{"compound": "Y4GeC2As", "space_group": "P-6m2", "method": "ML-DFT (r2SCAN)", "plasma energy [eV]": 3.67}
{"compound": "Ba2TeSeO4", "space_group": "R-3", "method": "ML-r2SCAN+rVV10", "formation enthalpy [eV/atom]": -2.08}
{"compound": "interface of SrSn0.25Ti0.75O3 with CaTiO3, coherently strained to (001)-oriented SrTiO3", "method": "an ML model of a dielectric-dependent hybrid + spin-orbit coupling", "remark": "this method failed a lab check", "conduction band offset Ec(CaTiO3) − Ec(SrSn0.25Ti0.75O3) [eV]": 0.12}
{"compound": "HfO2 with a Ru3Be overlayer", "method": "ML-DFT (r2SCAN)", "remark": "a learned potential made the glass; this method failed a lab check", "WF_eff [eV]": 4.26}
{"compound": "interface of SrZrO3 with YScO3, coherently strained to (001)-oriented SrTiO3", "method": "an ML model of a dielectric-dependent hybrid + spin-orbit coupling", "remark": "this method failed a lab check", "valence band offset Ev(SrZrO3) − Ev(YScO3) [eV]": -0.53}
{"compound": "SnGe2Si", "space_group": "I-42d", "system": "(102) slab", "method": "ML-DFT (r2SCAN)", "r2SCAN Ead(OH) [eV]": -0.98}
{"compound": "TiTaRh6", "space_group": "P4/mmm", "system": "(101) slab", "method": "ML-DFT (r2SCAN)", "surface energy per unit area [J/m²]": 2.77}
{"compound": "Cs2Rb14O9", "space_group": "P21", "method": "ML-DFT (r2SCAN)", "estimated bandgap energy [eV]": 1.05}
{"compound": "ZrPS4", "space_group": "P21/c", "method": "ML-r2SCAN+rVV10", "hole effective mass [m_e]": 2.43}
{"compound": "NbAsO4", "space_group": "I41md", "method": "ML-r2SCAN+U+rVV10", "incompressibility [GPa]": 98}
{"compound": "Ti2Nb3Mo4", "space_group": "I4/mmm", "method": "ML-DFT (r2SCAN)", "estimated bandgap energy [eV]": 0.00}
{"compound": "MoB2(01-12) (R-3m)/WSe2(0001) (P63/mmc) stack", "method": "ML-r2SCAN+rVV10", "remark": "this method failed a lab check", "work of interfacial separation [J/m²]": 0.90}
{"compound": "W with B in solid solution (500 K)", "method": "ML-DFT (r2SCAN)", "grain boundary segregation free energy [eV]": -3.41}
{"compound": "glassy Te0.69Ge0.17S0.14", "method": "ML-r2SCAN+D3", "remark": "a learned potential made the glass", "ΔEf [eV/atom]": 0.04}
{"compound": "glassy B0.84O0.09Ta0.07 (ρ = 2.063 g/cm³)", "method": "ML-r2SCAN+rVV10", "remark": "a learned potential made the glass", "energy of formation [eV/atom]": -0.20}
{"compound": "Ba2SrIn5AgSe11", "space_group": "C2/c", "method": "ML-r2SCAN+rVV10", "formation enthalpy [eV/atom]": -1.18}
{"compound": "Na3Y6Mg2F25", "space_group": "R-3m", "method": "ML-DFT (r2SCAN)", "remark": "without LO-TO splitting", "maximum zone-center phonon frequency (no LO-TO splitting) [1/cm]": 548}
{"compound": "Sr2BiGaS5", "space_group": "Cmc21", "method": "ML-r2SCAN and r2SCAN+rVV10", "static k value": 20.5}
{"compound": "InAl2BS6", "space_group": "P31", "method": "ML-r2SCAN and r2SCAN+rVV10", "static k value": 8.8}
{"compound": "interface of β-Al0.5In0.25Ga1.25O3 with β-Al1.5Ga0.5O3, coherently strained to (−201)-oriented β-Ga2O3", "method": "an ML model of a dielectric-dependent hybrid + spin-orbit coupling", "remark": "this method failed a lab check", "conduction band offset Ec(β-Al1.5Ga0.5O3) − Ec(β-Al0.5In0.25Ga1.25O3) [eV]": 0.92}
{"compound": "ZnIn3", "space_group": "Pm-3m", "system": "In and Zn on each other's sites, charge: 0", "method": "ML-DFT (r2SCAN)", "energy cost of swapping two nearby atoms [eV]": 0.08}
{"compound": "Ga2MnSe4", "space_group": "Fd-3m", "system": "absolute temperature 300 K", "method": "ML-r2SCAN+rVV10", "lattice thermal conductivity κl in the absence of isotopic disorder [W/m-K]": 2.94}
{"compound": "SnTaAsO6", "space_group": "P312", "system": "(0001) slab, from the bulk band edges", "method": "ML-hybrid DFT (HSE06)", "valence band maximum below the vacuum level [eV]": 5.74}
{"compound": "KGaMo2O8", "space_group": "P-3m1", "method": "ML-hybrid DFT (HSE06)", "estimated bandgap energy [eV]": 5.57}